Within ML-HSE06, In on Sr's site in SrMgSiO4 [Pnma] (remark: further charges may be stable) is found to have a (0/-) CTL above the VBM of 4.17 eV.
Within ML-r²SCAN with HSE06 band edges, the Tb<sub>Sr</sub> defect in NASICON-type SrZr<sub>4</sub>(PO<sub>4</sub>)<sub>6</sub> (remark: further charges may be stable; 4f levels left out) is found to have a (0/-) CTL above the VBM of 6.01 eV.
The Pd<sub>Y</sub> defect in Y<sub>3</sub>ScO<sub>6</sub> [Cmc2<sub>1</sub>] was studied in ML-HSE06 (remark: further charges may be stable), where its (0/-) CTL above the VBM equals 1.96 eV.
Within ML-HSE06, the N<sub>Se</sub> defect in AgIn<sub>2</sub>PSe<sub>2</sub> [I-4m2] (remark: further charges may be stable) is found to have a (0/-) CTL above the VBM of 0.44 eV.